Estimates, from a fitted model

# ML-estimated refractive index; ML-estimated enthalpy of formation [eV/atom]; ML-estimated bulk modulus [GPa]; ML-estimated average volume per atom [Å³]
Mg2.8Fe0.2As2O8: 1.67 -2.29 100 11.95
Br3DyI6Sc2: 2.13 -1.65 15.3 36.9
Ba6Al4Ga3As11: 3.23 -0.94 45.1 27.6
AsRu2C6Br7O6: 1.95 -0.60 9.3 23.0
Cs3SeIO7: 1.67 -1.33 23.3 20.9
Li2CuV2O7: 2.04 -2.21 71 11.13
LaYS3: 2.65 -2.42 76 23.9
RbCaBr3: 1.66 -2.29 17.7 35.0
BaYb2Br2O9: 1.78 -1.85 59 15.33
RbMn(SO4)2: 1.61 -1.85 30.7 14.09
BaH12Br4N2O2: 1.67 -1.00 19.7 13.87
Pr2Eu2La2Pd2O11: 2.39 -3.04 135 14.14
LaCr0.74Mg0.26O3: 2.23 -3.22 171 11.86
PrTmO3: 2.08 -3.85 154 14.48
BaGa2Ce2O8: 2.03 -3.07 110 14.45
LiNb0.96Ta0.04O3: 2.22 -2.79 121 10.60
NiRuF6: 1.68 -2.04 29.0 12.33
Sr2Na3Br7: 1.67 -2.18 20.7 31.2
NaMg2VSO8: 1.70 -2.42 64 11.85
Ca1.03Mn0.8148Ni0.0252Mg0.115Fe0.015C2O6 (R-3, rhombohedral): 1.69 -2.19 100 11.05
MgFe3GeAs2O12: 1.93 -1.81 110 11.98
KMnTeO6: 1.95 -1.57 64 14.31
ZnCd2H4N2F4: 1.62 -1.34 53 10.82
Na2Zn2Te3O12: 1.87 -1.45 97 12.04